Machine-learning estimates, not calculations

Ti<sub>6</sub>O(10-10)/scandium dodecaboride (111) stack by ML-estimated r2SCAN+rVV10 → work of separation 7.2 J m-2
gallium(001)/NdSF(001) stack by ML-estimated r2SCAN+rVV10 (remark: this method failed a lab check: work of separation) → work of separation 0.7 J m-2
ditantalum nitride (0001)/copper germanium telluride (121) stack by ML-estimated r2SCAN+rVV10 → work of separation 3.3 J m-2
SrTa<sub>4</sub>O<sub>11</sub>(10-12)/Ba<sub>3</sub>Nb<sub>2</sub>O<sub>8</sub>(01-12) stack by ML-estimated r2SCAN+rVV10 → work of separation 1.4 J m-2
zirconium dichloride (0001)/barium hexafluorotitanate (01-12) stack by ML-estimated r2SCAN+rVV10 → work of separation 0.2 J m-2
Ni<sub>2</sub>In<sub>3</sub>(01-11)/silicon(110) stack by ML-estimated r2SCAN+rVV10 (remark: this method failed a lab check: work of separation) → work of separation 2 J m-2
diniobium carbide (100)/trigonal praseodymium(III) oxide (0001) stack by ML-estimated r2SCAN+rVV10 (remark: this method failed a lab check: work of separation) → work of separation 1.8 J m-2
Ag<sub>2</sub>BaS<sub>2</sub>(0001)/LaAsTe(001) stack by ML-estimated r2SCAN+rVV10 → work of separation 1.2 J m-2
Pd<sub>20</sub>Te<sub>7</sub>(11-20)/hafnium(10-10) stack by ML-estimated r2SCAN+rVV10 → work of separation 4.2 J m-2
magnesium iodide (0001)/lead iodide (0001) stack by ML-estimated r2SCAN+rVV10 → work of separation 0.2 J m-2
CoGa(111)/β-W(111) stack by ML-estimated r2SCAN+rVV10 → work of separation 6.4 J m-2
silver(111)/neodymium metaborate (10-1) stack by ML-estimated r2SCAN+rVV10 (remark: this method failed a lab check: work of separation) → work of separation 0.5 J m-2
scandium diboride (11-20)/dysprosium chloride (010) stack by ML-estimated r2SCAN+rVV10 (remark: this method failed a lab check: work of separation) → work of separation 0.8 J m-2
nickel diantimonide (010)/Co<sub>2</sub>FeAl(111) stack by ML-estimated r2SCAN+rVV10 → work of separation 3 J m-2
Cc BiScO3(010) on Pnma NdScO3(001) by ML-estimated r2SCAN+rVV10 → work of separation 2.7 J m-2
lithium(100)/thulium(0001) stack by ML-estimated r2SCAN+rVV10 → work of separation 1.5 J m-2